Estimates, from a fitted model

For each compound: ML-estimated band gap [eV]; ML-estimated rigidity modulus [GPa]
TlZr$_{0.1}$Ho$_{0.9}$Se$_2$ is 1.38 23.6
AlZnCCl$_4$O is 5.59 6.7
Ti$_{0.95}$Fe$_{0.05}$O$_2$ is 3.07 90
Ca$_8$V$_2$O$_{13}$ is 3.18 48.4
BiSBr$_{0.3}$I$_{0.7}$ is 1.63 12.8
Ce$_3$TeO$_6$Br$_3$ is 2.80 31.1
K$_{0.4}$Na$_{0.6}$ClO$_4$ is 7.85 11.0
Li$_3$GaH$_6$ is 4.09 21.3
Zn3(PSe4)2 is 2.23 18.6
GdCl0.06I2.94O9 (P21/c) is 4.46 21.6
H$_{10}$C$_{12}$Se$_5$Br$_3$ is 2.78 5.1
ScMnGaO$_4$ is 3.70 70
Ca0.1Ba0.9O is 4.18 37.2
PrYSe$_3$ is 1.62 30.4
SmAgSnS$_4$ is 1.62 23.9
SiH$_4$O$_4$ is 7.85 18.6
Cu$_2$Zn$_{0.67}$Cd$_{0.33}$SnS$_4$ is 1.43 27.6
SrZn$_{0.4}$Cu$_{1.6}$O$_2$ is 2.67 33.7
Sn$_{0.7}$Al$_{0.3}$O$_2$ is 4.24 111
In$_4$Se$_{2.98}$Te$_{0.02}$ is 0.65 18.3
Tl$_2$Ga$_{2.95}$Al$_{0.05}$CuSe$_6$ is 1.65 17.2
In$_{0.96}$Ga$_{0.04}$N is 0.99 60
NaGaSe$_2$ is 2.93 14.1
AgAs$_{0.75}$Sb$_{0.25}$S$_2$ (Fm$\bar{3}$m) is 1.86 12.1